Machine-learning estimates, not calculations

{"formula": "Pm-3m SrHg(110) on Fm-3m PbS(100)", "xc": "ML-predicted r2SCAN+rVV10", "remark": "this method failed a lab check: work of separation", "work of separation (WoS) [J/m^2]": 1.06}
{"formula": "P63/mmc C(0001) on Immm V3B4(110)", "xc": "ML-predicted r2SCAN+rVV10", "work of separation (WoS) [J/m^2]": 0.42}
{"formula": "Cu₂GeTe₃(101) [Imm2]/HfO₂(101) [P4₂/nmc]", "xc": "ML-predicted r2SCAN+rVV10", "remark": "this method failed a lab check: work of separation", "work of separation (WoS) [J/m^2]": 0.8}
{"formula": "TiSe₂(0001) [P3̄m1]/AgCuS(010) [Cmcm]", "xc": "ML-predicted r2SCAN+rVV10", "remark": "this method failed a lab check: work of separation", "work of separation (WoS) [J/m^2]": 0.24}
{"formula": "Nb₃Al₂C(100) [P4₁32]/YB₂(101̄1) [P6/mmm]", "xc": "ML-predicted r2SCAN+rVV10", "work of separation (WoS) [J/m^2]": 3.94}
{"formula": "TiN(100) [Fm3̄m]/LaCuO₂(011̄2) [R3̄m]", "xc": "ML-predicted r2SCAN+rVV10", "remark": "this method failed a lab check: work of separation", "work of separation (WoS) [J/m^2]": 1.18}
{"formula": "Na₂HgO₂(001) [I4/mmm]/SrN₂O₆(100) [Pa3̄]", "xc": "ML-predicted r2SCAN+rVV10", "work of separation (WoS) [J/m^2]": 0.28}
{"formula": "CaZrO₃(100) [Pnma]/Ga₂AsP(100) [P4̄m2] [zincblende (110)]", "xc": "ML-predicted r2SCAN+rVV10", "work of separation (WoS) [J/m^2]": 1.4}